Estimates, from a fitted model

For each compound: ML-estimated Debye temperature [K]; ML-estimated thermal conductivity [W/(m K)]; ML-estimated mean atomic volume [Å³]
Cr3Nb2Ta | 380, 42.1, 15.04
Ru4V | 456, 30.8, 13.66
Ca0.16Sr0.84Pd3P | 231, 16.4, 17.72
Ba0.92Ni4Sb7.37Sn4.63 | 264, 14.4, 23.5
Pt2TiZnSb2 | 253, 3.04, 19.71
SrSi2Mo2N | 413, 10.8, 16.31
Al8Ba5Cl4O15 | 381, 2.56, 17.25
Pr0.9Ru3.9Ni0.1Sb12 | 264, 1.93, 23.4
Au0.3Pt0.7Te2 | 193, 2.25, 25.2
TaTe1.5C0.5 [P6_3/mmc] | 189, 3.95, 22.7
Mn2Nb9S6 | 348, 4.79, 16.53
PdZnBa3O6 [R-3c] | 329, 1.18, 15.36
Co2VAs2 | 324, 5.8, 13.47
Bi0.5La0.5Cu0.4Te2 | 166, 0.70, 31.2
ordered Ba0.5Ca0.5Bi | 153, 11.7, 36.7
WVTiZrGd | 223, 11.3, 20.2
Ti2.07Al2.898Co0.0413Ni0.9907 | 523, 10.8, 15.03
LaGa1.9Al0.1Rh2 | 219, 17.0, 18.65
Cu1.13Ag0.87ZnSnS4 | 272, 1.70, 21.2
As2Br3Te5 [I-43m] | 145, 0.79, 31.9
DyCd3Au | 203, 27.8, 21.8
Se5Pt3 | 212, 3.39, 19.89
Nb2GaLu | 259, 16.9, 19.32
Os2Fe2S7 | 440, 8.1, 15.05